Values estimated by a neural network (not calculations)

Q: What does ML-DFT-r2SCAN give for Ba2Sr4Ca2Pa in P-1?
A: The ωp is 1.23 eV.

Q: What does ML-DFT-r2SCAN give for BaZn2Cu8Si6 in Ima2?
A: The ωp is 3.69 eV.

Q: What does ML-r2SCAN+rVV10 give for Y12Ga4Co4Te2As in Amm2?
A: The ωp is 1.47 eV.

Q: What does ML-DFT-r2SCAN give for MnRuGe in P-62m?
A: The ωp is 3.00 eV.

Q: What does ML-DFT-r2SCAN give for ordered Cu3Al0.5Ga0.5 in P63/m?
A: The ωp is 7.74 eV.

Q: What does ML-DFT-r2SCAN give for La2NiSn12 in P4/nbm?
A: The ωp is 3.75 eV.

Task: estimate the ML-r2SCAN+rVV10, from the Fermi surface result for BiAsTe2 in R-3m.
Answer: mean plasma frequency 5.76 eV

Task: estimate the ML-DFT-r2SCAN result for Ho3Al4Ni2Pt2 in Pmm2.
Answer: ωp 3.69 eV

Task: estimate the ML-DFT-r2SCAN result for Pd2Ni3In in P63/mmc.
Answer: ωp 4.50 eV

Q: What does ML-DFT-r2SCAN give for Ce2CuGa in Amm2?
A: The ωp is 2.18 eV.

Task: estimate the ML-DFT-r2SCAN result for TiWB2 in Cmcm.
Answer: ωp 3.58 eV

Task: estimate the ML-DFT-r2SCAN result for BaCaAg4Sn6 in Immm.
Answer: ωp 3.87 eV

Task: estimate the ML-DFT-r2SCAN result for CaPt2Zn4 in P42/mnm.
Answer: ωp 5.70 eV

Q: What does ML-DFT-r2SCAN give for Sr3ScBi4 in P4/mmm?
A: The ωp is 4.25 eV.

Task: estimate the ML-DFT-r2SCAN result for SeNi4Pd in F-43m.
Answer: ωp 3.16 eV

Q: What does ML-DFT-r2SCAN give for Sr2Zn4In3Cu in P-4m2?
A: The ωp is 5.37 eV.

Q: What does ML-r2SCAN, from the Fermi surface give for La2Hf2Ta2InSb5 in P-4m2?
A: The mean plasma frequency is 3.13 eV.

Q: What does ML-DFT-r2SCAN give for PdPt5Ni4 in P4/mmm?
A: The ωp is 6.51 eV.

Q: What does ML-DFT-r2SCAN give for VNiPt14 in P4/mmm?
A: The ωp is 4.94 eV.

Task: estimate the ML-DFT-r2SCAN result for SrSc4Au5 in P4/mmm.
Answer: ωp 4.56 eV

Task: estimate the ML-DFT-r2SCAN result for Be3SiPt10W3Au4 in R3.
Answer: ωp 2.61 eV

Task: estimate the ML-DFT-r2SCAN result for Eu6Nb12Pt5Au5 in R-3c.
Answer: ωp 1.82 eV

Q: What does ML-DFT-r2SCAN give for Sc6Cu5Au in Cmmm?
A: The ωp is 4.60 eV.

Task: estimate the ML-DFT-r2SCAN result for La2CoAgAl in P21/m.
Answer: ωp 2.42 eV

Q: What does ML-r2SCAN, from the Fermi surface give for YCo2B2N in I4/mmm?
A: The mean plasma frequency is 2.87 eV.

Task: estimate the ML-DFT-r2SCAN result for CaYbMg10In14 in Imm2.
Answer: ωp 4.62 eV

Task: estimate the ML-DFT-r2SCAN result for In2IrGa in P4/mmm.
Answer: ωp 6.04 eV

Task: estimate the ML-r2SCAN+rVV10 result for ordered Hf0.5Ti0.5Te2 in P2/m.
Answer: ωp 2.02 eV

Q: What does ML-DFT-r2SCAN give for Zr3Si4Ni5Sn3PdRu3 in P-31m?
A: The ωp is 2.91 eV.

Task: estimate the ML-DFT-r2SCAN result for Fe2WAl in Fm-3m.
Answer: ωp 3.89 eV

Q: What does ML-DFT-r2SCAN give for ScHfN in P4/mmm?
A: The ωp is 4.00 eV.

Q: What does ML-DFT-r2SCAN give for Hf3ScCu2Ge3 in Pnma?
A: The ωp is 2.56 eV.